Estimates, from a fitted model

Columns: ML-estimated Debye temperature [kelvins]; ML-estimated formation enthalpy [eV/atom]; ML-estimated thermal conductivity [W/(cm K)]; ML-estimated bulk modulus [GPa]; ML-estimated atomic volume [Å³]
PdYb₂Li₂K₂Se₆: 193 -1.47 0.0110 36.0 24.6
LuCl₄: 158 -2.17 0.0207 16.2 28.3
Sn1.27Co0.73: 312 -0.09 0.247 112 18.19
SV₂: 513 -0.76 0.071 155 13.56
CoHf₆O₂: 305 -1.40 0.132 170 16.22
Cu₀.₉₅Ag₀.₀₅Te₂: 203 -0.08 0.077 51 24.6
LuP₆AsO₁₉: 441 -2.47 0.0253 51 13.06
Fe₄ScGd: 352 -0.19 0.140 114 15.61
Pd₂InTa: 204 -0.44 0.119 166 16.36
NbTaPd: 270 -0.23 0.263 210 16.71
TlI₀.₅Br₀.₅: 114 -0.77 0.00397 20.0 34.9
ZrGe1.8Si0.2: 420 -0.69 0.151 120 17.88
HfSr₂O₄ (space group I4/mmm): 443 -3.54 0.0311 131 14.99
Ga₆V₆Hf: 462 -0.35 0.0451 152 14.76
FeLaRb₄I₉: 117 -1.45 0.00452 13.4 43.2
Mo₀.₉Pt₀.₁: 393 -0.05 0.180 278 15.49
GaLaSeSO: 259 -2.19 0.0177 68 20.6
CsNa3As4H6O15: 299 -1.56 0.0123 28.4 13.17
Ta3Ge8: 400 -0.23 0.154 147 16.62
NdSbSe: 243 -1.56 0.092 69 26.5
PbNi₂Yb: 189 -0.34 0.188 101 16.94
Fe₁.₇₈Ru₀.₀₅V₀.₉₂Al₁.₂₅ (space group Fm3̄m): 568 -0.31 0.120 182 12.42
RhPdVAl: 312 -0.56 0.062 192 13.97
Mn2Pd3: 316 -0.38 0.452 140 14.92
YCu3: 266 -0.21 0.301 90 16.34
Au₂CdTb: 176 -0.67 0.286 98 20.3
Mg3As1.99Te0.01: 324 -0.76 0.0348 52 23.2
Sn₂AlZr₅: 305 -0.65 0.059 106 21.6
FeBiSbO: 178 -0.64 0.052 53 20.9
Re₃Ga₂O₅: 403 -1.30 0.073 212 11.38
PdAl₄La: 383 -0.65 0.245 89 19.32
MgZrO₃ (magnesium zirconate): 624 -3.52 0.073 161 11.21